According to ML-r2SCAN meta-GGA, CeCl6Li2 [P4_2/mnm, no. 136] has an E_bind of the hole polaron of 181 meV. According to ML-r2SCAN meta-GGA, ZrTi2O6 [P31m] has an E_bind of the hole polaron of 283 meV.